crystal	space group	functional	remark	result
amorphous Zr52Si48 oxide	-	ML-r2SCAN	a learned potential made the glass	static relative permittivity εr 11.2
O6PtSrTe	P312	ML-r2SCAN	without LO-TO splitting	highest-frequency Γ mode without LO–TO splitting 674 cm⁻¹
CoMgO6Sr3	P-1	ML-r2SCAN+U	-	electron effective mass m* 14.2 mₑ
largely disordered Lu on amorphous HfSiO4	-	ML-r2SCAN	a learned potential made the glass	rigid work of separation 4.14 J m⁻²
amorphous Si81K19 oxide	-	ML-r2SCAN with HSE06's shift	a learned potential made the glass; this method failed a lab check	predicted Tauc gap 6.73 eV
CsCl-type TbMg(100)/orthorhombic FeP2(101) interface	-	ML-r2SCAN+rVV10	this method failed a lab check	work of separation 3.66 J m⁻²
YCu3AsO7	Cmcm	ML-r2SCAN+U+rVV10	-	predicted band gap 1.47 eV
BiRbS2	R-3m	ML-r2SCAN+rVV10	without LO-TO splitting	highest-frequency Γ mode without LO–TO splitting 247 cm⁻¹
Zn0.8Zr0.2O1.2/single-layer WSe2 heterojunction	-	ML-r2SCAN with hybrid band edges	a learned potential made the glass; this method failed a lab check	conduction-band offset ΔEc (Zn0.8Zr0.2O1.2 minus WSe2) 0.35 eV
HfO2/Ta3Zn interface	-	ML-r2SCAN	a learned potential made the glass; this method failed a lab check	effective gate work function φm,eff 3.77 eV
cubic CsCl(110)/thortveitite-type In2Si2O7(110) interface	-	ML-r2SCAN+rVV10	this method failed a lab check	work of separation 0.58 J m⁻²
non-crystalline Pb11Ti11Nb8.7Ba7.2O62	-	ML-r2SCAN	a learned potential made the glass	static relative permittivity εr 20.9